Estimates for ideal, clean interfaces

tetragonal HgI2(001)/tetragonal SnO2(100) by estimated r²SCAN+rVV10 → work per unit area to separate the interface into two free surfaces 0.24 J/m2
cubic Th(111)/tetragonal Cs2HgO2(110) by estimated r²SCAN+rVV10 (remark: this method failed a lab check: work of separation) → work per unit area to separate the interface into two free surfaces 3 J/m2
P63/mmc Pm(0001) on Pm-3m ZrRh3(111) by estimated r²SCAN+rVV10 → work per unit area to separate the interface into two free surfaces 3.65 J/m2
P63/mmc NbSe2(0001) on C2/m Ni3Sn4(20-1) by estimated r²SCAN+rVV10 → work per unit area to separate the interface into two free surfaces 1 J/m2
orthorhombic ScGe(010)/cubic ScB12(110) by estimated r²SCAN+rVV10 → work per unit area to separate the interface into two free surfaces 2.93 J/m2
hexagonal LiO(10-12)/tetragonal AuI(001) by estimated r²SCAN+rVV10 → work per unit area to separate the interface into two free surfaces 0.39 J/m2
cubic HfW2(110)/monoclinic Sr2B2O5(001) by estimated r²SCAN+rVV10 (remark: this method failed a lab check: work of separation) → work per unit area to separate the interface into two free surfaces 1.82 J/m2
tetragonal Sn(110)/orthorhombic ScSi(010) by estimated r²SCAN+rVV10 → work per unit area to separate the interface into two free surfaces 1.61 J/m2
R-3m Pt2Te3(0001) on R-3 CaSnO3(0001) by estimated r²SCAN+rVV10 (remark: this method failed a lab check: work of separation) → work per unit area to separate the interface into two free surfaces 0.36 J/m2
C2/m CoGe(001) on R-3m Bi2Te3(0001) by estimated r²SCAN+rVV10 (remark: this method failed a lab check: work of separation) → work per unit area to separate the interface into two free surfaces 1.25 J/m2
Zn(0001) on top of α-cristobalite-structured SiO2(101) by estimated r²SCAN+rVV10 (remark: this method failed a lab check: a work of adhesion's change between two substrates) → reversible work per unit area to separate the interface into two free surfaces 0.24 J/m2
orthorhombic SrRuO3(010)/cubic Yb(110) by estimated r²SCAN+rVV10 → work per unit area to separate the interface into two free surfaces 4.4 J/m2